Estimates for ideal, clean interfaces

| Formula | Functional | Remark | Result |
|---|---|---|---|
| P-62m Pt2Ge(10-10) on Fd-3m TiW(100) [bcc (100)] | ML-r2SCAN+rVV10 | - | ideal work of separation (W_sep) 5.01 J m⁻² |
| Y3TaO7 (010) [C2221] covered by Po (100) [Pm-3m] | ML-r2SCAN+rVV10 | this method failed a lab check: work of separation | ideal work of separation (W_sep) 0.54 J m⁻² |
| Ti2GaC (0001) [P63/mmc] covered by TaN (100) [Fm-3m] | ML-r2SCAN+rVV10 | - | ideal work of separation (W_sep) 4.16 J m⁻² |
| R32 Ni3Se2(10-11) on P42/mnm CrO2(110) | ML-r2SCAN+rVV10 | - | ideal work of separation (W_sep) 1 J m⁻² |
| SrN2O6 (100) [Pa-3] covered by Pd4Se (001) [P-421c] | ML-r2SCAN+rVV10 | this method failed a lab check: work of separation | ideal work of separation (W_sep) 0.59 J m⁻² |
| MgB4 (001) [Pnma] covered by TlInTe2 (110) [I4/mcm] | ML-r2SCAN+rVV10 | - | ideal work of separation (W_sep) 1.27 J m⁻² |
| Na2HgO2 (110) [I4/mmm] covered by Pd (111) [Fm-3m] | ML-r2SCAN+rVV10 | this method failed a lab check: work of separation | ideal work of separation (W_sep) 1.23 J m⁻² |
| Mo-ended Mo3Si (001) (A15 structure)–Sn (100) interface | ML-r2SCAN+rVV10 | this method has passed no lab check, and failed one on pairs that react | separation work 2.62 J m⁻² |
| Fe(110) on TaB(111) (CrB structure) | ML-r2SCAN+rVV10 | this method has passed no lab check, and failed one on pairs that react | separation work 4.67 J m⁻² |
| NbB (001) [Cmcm] covered by Mo (110) [Im-3m] | ML-r2SCAN+rVV10 | - | ideal work of separation (W_sep) 5.14 J m⁻² |
| V3Sn (110) [Pm-3n] covered by V3Sb (110) [Pm-3n] | ML-r2SCAN+rVV10 | - | ideal work of separation (W_sep) 6.85 J m⁻² |
| HfSi (001) [Pnma] covered by Ni3Si (110) [Pm-3m] | ML-r2SCAN+rVV10 | - | ideal work of separation (W_sep) 4.18 J m⁻² |
| ScB2 (10−11) (aluminium diboride structure)–Ni (111) interface | ML-r2SCAN+rVV10 | this method has passed no lab check, and failed one on pairs that react | separation work 4.14 J m⁻² |
| Mo2N (100) [I41/amd] covered by Pd3Te2 (110) [Cmcm] | ML-r2SCAN+rVV10 | - | ideal work of separation (W_sep) 2.57 J m⁻² |
| TaTe2 (20-1) [C2/m] covered by ZrMo2 (100) [Fd-3m] | ML-r2SCAN+rVV10 | - | ideal work of separation (W_sep) 2.03 J m⁻² |
| MoS2 (0001) [R3m] covered by NiGe (001) [Pnma] | ML-r2SCAN+rVV10 | this method failed a lab check: work of separation | ideal work of separation (W_sep) 0.51 J m⁻² |
| R-3 CaSnO3(10-14) on P-4m2 Ga2AsP(112) [zincblende (110)] | ML-r2SCAN+rVV10 | - | ideal work of separation (W_sep) 1.39 J m⁻² |
| Re (0001) [P63/mmc] covered by TiO (001) [C2/m] | ML-r2SCAN+rVV10 | - | ideal work of separation (W_sep) 3.09 J m⁻² |
| HfSi (210) [Pnma] covered by TaN (10-10) [P-62m] | ML-r2SCAN+rVV10 | - | ideal work of separation (W_sep) 3.43 J m⁻² |
| GaN (110) [F-43m] covered by AlSb (110) [F-43m] | ML-r2SCAN+rVV10 | - | ideal work of separation (W_sep) 1.6 J m⁻² |
| NdCd (100) [Pm-3m] covered by ZrNi3 (10-11) [P63/mmc] | ML-r2SCAN+rVV10 | - | ideal work of separation (W_sep) 3.74 J m⁻² |
| Mo5Si3 (110) [I4/mcm] covered by Ti3AlN (110) [Pm-3m] | ML-r2SCAN+rVV10 | - | ideal work of separation (W_sep) 4.26 J m⁻² |
| Mo2GaC (10-10) [P63/mmc] covered by HfRu (110) [Pm-3m] | ML-r2SCAN+rVV10 | - | ideal work of separation (W_sep) 2.75 J m⁻² |
| Pm-3m PrHg(110) on Cmm2 V2MoO8(010) | ML-r2SCAN+rVV10 | this method failed a lab check: work of separation | ideal work of separation (W_sep) 3.14 J m⁻² |
| B-ended W2B (001) (CuAl2 structure)–CoAl (110) interface | ML-r2SCAN+rVV10 | this method has passed no lab check, and failed one on pairs that react | separation work 4.27 J m⁻² |
| K3Bi (10-10) [P63/mmc] covered by Au (110) [Fm-3m] | ML-r2SCAN+rVV10 | this method failed a lab check: work of separation | ideal work of separation (W_sep) 1.22 J m⁻² |
| Pnma SnSe(100) on Pnma BaCl2(001) | ML-r2SCAN+rVV10 | - | ideal work of separation (W_sep) 0.33 J m⁻² |
| Pm-3m TiRu(100) on P-6m2 MoC(11-20) | ML-r2SCAN+rVV10 | - | ideal work of separation (W_sep) 4.62 J m⁻² |
| AgGaTe2 (110) [I-42d] covered by C (0001) [P63/mmc] | ML-r2SCAN+rVV10 | this method failed a lab check: work of separation | ideal work of separation (W_sep) 0.21 J m⁻² |
| GaN (11-20) [P63mc] covered by SrSn (010) [Cmcm] | ML-r2SCAN+rVV10 | this method failed a lab check: work of separation | ideal work of separation (W_sep) 0.9 J m⁻² |
| SnSe (111) [Cmcm] covered by AgAlO2 (10-10) [P63/mmc] | ML-r2SCAN+rVV10 | - | ideal work of separation (W_sep) 0.49 J m⁻² |
| IrGe4 (10-10) [P3121] covered by Co (100) [Fm-3m] | ML-r2SCAN+rVV10 | - | ideal work of separation (W_sep) 3.43 J m⁻² |